At the ML-r2SCAN+rVV10 with HSE06 band edges level, interstitial Bi in RbBiS2 in R-3m (in the growth that favours it most) (remark: further charges may be stable) shows a defect formation energy E^f for a mid-gap Fermi level of 1.59 eV. At the ML-r2SCAN+rVV10 level, Au (001) in contact with Nb-terminated 211 MAX-structured Nb2AlC (0001) (remark: this method failed a lab check) shows a work of interfacial separation per unit area of 4.33 J/m2. At the ML-r2SCAN+rVV10 with HSE06 band edges level, Pnma Mg2SiO4(100) on P21 HfZrO4(102) [ferroelectric hafnia (210)] shows an Ev(Mg2SiO4) - Ev(HfZrO4) of -0.44 eV. At the ML-HSE06 + SOC level, GaAs0.5P0.5/Si0.03125Ge0.96875 on GaAs(001) (remark: this method failed a lab check) shows an Ev(GaAs0.5P0.5) - Ev(Si0.03125Ge0.96875) of -0.70 eV. At the ML-r2SCAN+rVV10 level, Ba3W2O9 (11-23) (R-3c)/BP (110) (F-43m) (remark: this method failed a lab check) shows an interface separation energy of 0.84 J/m2. According to ML-DFT (r2SCAN), the point defect V(Tl) (q = 0) in CsTlZnB2O5 in P-1 (Tl-rich conditions) has an E_form of 2.88 eV. According to ML-r2SCAN+rVV10, CsTl3In2I6 in C2/m has an electron band mass of 0.36 m0. According to ML-r2SCAN+rVV10, C2Cl6 in Pnma has a hole eff. mass of 5.1 m0.